Estimated by a model fitted to DFT

Q: What does estimated r2SCAN+rVV10 give for Ag3PS4 (100) [Pmn2_1] with a LuNbO4 (110) [C2/c] overlayer?
A: The work of separation is 0.66 J/m².

Task: estimate the estimated r2SCAN+rVV10 result for ThO2 (111) [Fm-3m] with a RuSi (100) [P2_13] overlayer.
Answer: work of separation 1.4 J/m²

Q: What does estimated r2SCAN+rVV10 give for ZnS (10-10) [P6_3mc] [4H polytype] with a SbI3 (0001) [R-3] overlayer?
A: The work of separation is 0.23 J/m².

Task: estimate the estimated r2SCAN+rVV10 result for I4/mmm NbGa3(112) on Pm-3m ErMg(110).
Answer: work of separation 2.63 J/m²

Q: What does estimated r2SCAN+rVV10 give for HfSi2 (010) [Cmcm] with a CuAl2 (211) [I4/mcm] overlayer?
A: The work of separation is 3.23 J/m².

Task: estimate the estimated r2SCAN+rVV10 result for BaCO3 (101) [Pnma] with a La (110) [Fm-3m] overlayer (remark: this method failed a lab check: work of separation).
Answer: work of separation 1 J/m²

Q: What does estimated r2SCAN+rVV10 give for ScPO4 (110) [I4_1/amd] with a TiO2 (100) [P4_2/mnm] overlayer?
A: The work of separation is 1.42 J/m².

Task: estimate the estimated r2SCAN+rVV10 result for Fm-3m Co(110) on P63/mmc Lu(10-11).
Answer: work of separation 4 J/m²

Task: estimate the estimated r2SCAN+rVV10 result for Cu2SnTe3 (010) [Imm2] with an YbIn (100) [Pm-3m] overlayer.
Answer: work of separation 1.84 J/m²

Task: estimate the estimated r2SCAN+rVV10 result for Zr (0001) [P6_3/mmc] with a Ti2AlN (0001) [P6_3/mmc] overlayer.
Answer: work of separation 4.26 J/m²

Q: What does estimated r2SCAN+rVV10 give for Cu3VSe4 (100) [P-43m] with a LaCd (100) [Pm-3m] overlayer (remark: this method failed a lab check: work of separation)?
A: The work of separation is 2.27 J/m².

Q: What does estimated r2SCAN+rVV10 give for AgAlTe2 (110) [I-42d] with a CuSbS2 (100) [Pnma] overlayer?
A: The work of separation is 0.36 J/m².